Approximate values from a learned model for real and hypothetical materials:

Calculations on HfMnAs2Pt2Au2 [Immm] with ML-DFT-r2SCAN yield a ħω_p of 3.20 eV.

Calculations on La2ScZrNi4 [Pmm2] with ML-DFT-r2SCAN yield a ħω_p of 3.58 eV.

With ML-DFT-r2SCAN, we obtain for CaMn2Ag3 [P6/mmm] a ħω_p of 4.43 eV.

Calculations on Zr5In4Al [P4/mmm] with ML-DFT-r2SCAN yield a ħω_p of 4.61 eV.

With ML-DFT-r2SCAN, we obtain for BaIn6 [P4/nbm] a ħω_p of 3.80 eV.

Calculations on Mn2P [P63/mmc] with ML-DFT-r2SCAN yield a ħω_p of 2.59 eV.

With ML-DFT-r2SCAN, we obtain for SrY4Zn5 [P4/mmm] a ħω_p of 3.56 eV.

With ML-r2SCAN+rVV10, we obtain for Y6AlRuO [C2/m] a ħω_p of 1.78 eV.

Calculations on Mn2PdRu [I4/mmm] with ML-DFT-r2SCAN yield a ħω_p of 3.61 eV.

Calculations on LiLa4Mg15Zn2Pt2 [Cm] with ML-DFT-r2SCAN yield a ħω_p of 2.71 eV.

With ML-DFT-r2SCAN, we obtain for MnZnCu2Au2 [Cmm2] a ħω_p of 5.20 eV.

With ML-DFT-r2SCAN, we obtain for V2Fe4Ni16Pt [P-3m1] a ħω_p of 2.77 eV.

Calculations on Zn2Co2Ge [P4/mbm] with ML-DFT-r2SCAN yield a ħω_p of 2.65 eV.

With ML-DFT-r2SCAN, we obtain for TaAl3Zn3Ag3Au2 [P4/mmm] a ħω_p of 5.62 eV.

Calculations on Nb2Ni2Co [P4/mbm] with ML-DFT-r2SCAN yield a ħω_p of 2.87 eV.

Calculations on Ca2Pd3Sn9 [C2/c] with ML-DFT-r2SCAN yield a ħω_p of 2.95 eV.

With ML-DFT-r2SCAN, we obtain for Al3Cu2Sn4Ir3 [P-3m1] a ħω_p of 5.02 eV.

With ML-DFT-r2SCAN, we obtain for Si3CaRu4 [Pmmm] a ħω_p of 5.15 eV.

With ML-DFT-r2SCAN, we obtain for Er5Ge3C [P63/mcm] a ħω_p of 1.98 eV.

With ML-DFT-r2SCAN, we obtain for MgGa6Sn [P4/mmm] a ħω_p of 9.06 eV.

With ML-DFT-r2SCAN, we obtain for CaPtSb [P-6m2] a ħω_p of 5.11 eV.

With ML-r2SCAN+rVV10, we obtain for rock-salt praseodymium arsenide a ħω_p of 1.50 eV.

Calculations on Mg3Bi [P63/mmc] with ML-DFT-r2SCAN yield a ħω_p of 5.49 eV.

With ML-DFT-r2SCAN, we obtain for Y2MnPt9 [P4/mmm] a ħω_p of 4.23 eV.

Calculations on Y2Ir2Sn [P-3m1] with ML-r2SCAN+rVV10 yield a ħω_p of 4.12 eV.

Calculations on Mg3Ni2Rh [P-3m1] with ML-DFT-r2SCAN yield a ħω_p of 4.93 eV.

Calculations on Ni4Cu2Al [P21/m] with ML-DFT-r2SCAN yield a ħω_p of 4.02 eV.

Calculations on Ba2Al2Br [P63/mmc] with ML-r2SCAN+rVV10 yield a ħω_p of 1.99 eV.

With ML-DFT-r2SCAN, we obtain for Mg5Sc [Cmmm] a ħω_p of 4.51 eV.

Calculations on La4Y6Ga6Ge25Rh9 [P3] with ML-DFT-r2SCAN yield a ħω_p of 2.17 eV.

Calculations on Y2Ru2Ge2C [C2/m] with ML-DFT-r2SCAN yield a ħω_p of 3.20 eV.

With ML-DFT-r2SCAN, we obtain for Zr10ON10 [P3] a ħω_p of 3.95 eV.